Estimates, from a fitted model

Table. ML-estimated band gap [eV].
Li2.7Na0.3GaSb2 0.79
In0.01B0.99As 1.80
In3AgSb2Se2 0.34
Cs2Hf3ZnCl16 5.19
Na2Ga2Bi2S3Cl8 2.63
Zn0.94Fe0.01Cr0.025Ga0.025O 3.34
Na4.83Eu1.17GaAs4 0.97
Cs2SnI5.3Br0.7 1.26
In4Ir3O12 0.59
Re2Ag3Br9 2.13
ScAg0.9Cu0.1Se2 1.31
LaTlS2 2.46
CeYV2O8 2.28
Rb3YBr6 5.20
BaNi2C2O6F2 (#166) 4.36
Sr3Ga2N4 2.41